Output of a DFT surrogate for possibly hypothetical materials (not first-principles results).

Within ML-r2SCAN with HSE06's shift, amorphous Ge41Te37Ga22 (remark: a learned potential made the glass; this method failed a lab check) is found to have an estimated band gap energy by the Tauc method of 0.59 eV. Within ML-r2SCAN with hybrid band edges, amorphous Ge0.7Zr0.3O2 on GaN (remark: a learned potential made the glass; this method failed a lab check) is found to have a conduction-band offset ΔEc (Ge0.7Zr0.3O2 minus GaN) of 1.39 eV. LiCl (100) covered by Mo2N (001) was studied in ML-r2SCAN+rVV10 (remark: this method failed a lab check), where its work of separation per unit area equals 0.67 J/m². Within ML-HSE06 + spin-orbit coupling, the GaP0.0625As0.9375/Mg0.125Zn0.875Se interface, (001) orientation, at the in-plane lattice constant of InP (remark: this method failed a lab check) is found to have a VBO (GaAs0.9375P0.0625 relative to Zn0.875Mg0.125Se) of 0.99 eV. orthorhombic CaY4HfZrZnSe12 (Pnma, orthorhombic) was studied in ML-r²SCAN, where its CBM effective mass equals 0.97 m_e. Within ML-r²SCAN, the (101) surface of Yb(TeO3)Cl (Pnma) (from the bulk band edges) is found to have an ionization potential of 7.11 eV. Pb (001) in contact with pseudobrookite-type Ta3N5 (011) was studied in ML-r2SCAN+rVV10 (remark: this method failed a lab check), where its interface separation energy equals 0.60 J/m². Within ML-HSE06 + spin-orbit coupling, Zn0.4375Cd0.5625Se/In0.0625Al0.3125Ga0.625As0.125Sb0.875 on InP(001) (remark: this method failed a lab check) is found to have a VBO (Zn0.4375Cd0.5625Se relative to In0.0625Al0.3125Ga0.625As0.125Sb0.875) of -1.53 eV. the ML Sb2Te3/Bi (01-12) interface was studied in ML-r2SCAN+rVV10 with HSE06 band edges (remark: this method failed a lab check), where its barrier height ΦBn equals -0.15 eV. Within ML-r2SCAN+rVV10, a-Ge24Se46Te30 (remark: a learned potential made the glass) is found to have a mass per unit volume of 4.67 g/cc. a-La0.44Si0.3Hf0.17P0.09O1.825 was studied in ML-r2SCAN with HSE06's shift (remark: a learned potential made the glass; this method failed a lab check), where its estimated band gap energy by the Tauc method equals 6.07 eV. Within ML-r²SCAN, monoclinic Y2Ge4CN6 (P21/c, monoclinic) is found to have a hole mass of 2.61 m_e. Within ML-r²SCAN, a neutral Ca vacancy defect in orthorhombic CaInBr3 (C222, orthorhombic) (calcium chemical potential at its upper limit) is found to have a formation energy E_f of 6.54 eV. a-La0.78Si0.22OxNy (N/(N+O) = 0.38) was studied in an ML model of a learned potential, where its density (d) equals 5.62 g/cc. A N-on-S substitution in rhombohedral Zn5Se4S (R3m, rhombohedral) was studied in ML-HSE (remark: further charges may be stable), where its trap level Et − Ev (0/-) equals 0.10 eV. Within ML-r2SCAN+rVV10, Sc3InSe6 (P3m1) is found to have a hole mass of 0.76 m_e. orthorhombic NiZnAl3 (Pmmm, orthorhombic) was studied in ML-r²SCAN, where its shear modulus equals 63 GPa. Within an ML model of a dielectric-dependent hybrid + spin-orbit coupling, the Ba0.5Sr0.5Zr0.5Sn0.5O3/Ba0.5Pb0.5Zr0.5Hf0.5O3 interface, (001) orientation, at the in-plane lattice constant of Ba0.5Pb0.5Zr0.5Hf0.5O3 (remark: this method failed a lab check) is found to have a VBO (Ba0.5Sr0.5Zr0.5Sn0.5O3 relative to Ba0.5Pb0.5Zr0.5Hf0.5O3) of -0.91 eV. Within ML-r²SCAN, Bi2(SeO4)3 (R-3c) is found to have an estimated VBM–CBM gap of 3.94 eV. Within ML-r2SCAN+rVV10 with HSE06 band edges, the LiCl (100)/CsH (100) interface is found to have a VBO (LiCl relative to CsH) of -2.87 eV. W in Al at 400 K was studied in ML-r²SCAN, where its grain boundary segregation free energy equals -0.37 eV. the In0.625Ga0.375As0.6875P0.3125/Cd0.6875Mg0.3125S0.875Se0.125 interface, (001) orientation, at the in-plane lattice constant of InP was studied in ML-HSE06 + spin-orbit coupling (remark: this method failed a lab check), where its CBO (Cd0.6875Mg0.3125S0.875Se0.125 relative to In0.625Ga0.375As0.6875P0.3125) equals 0.30 eV. the trigonal ZnPtSbO6 (0001) surface (P-31c, trigonal) was studied in ML-r²SCAN, where its γ_surf equals 0.58 J/m². amorphous Lu70Zr30 oxide was studied in ML-r²SCAN (remark: a learned potential made the glass), where its static relative permittivity equals 17.8.